- Mg3MnTe4 (space group Pmn21): ML-r²SCAN bulk modulus B 38.9 GPa
- amorphous Se59As10Ga31: ML-r2SCAN+D3 (remark: a learned potential made the glass) predicted band gap excluding tail states 1.80 eV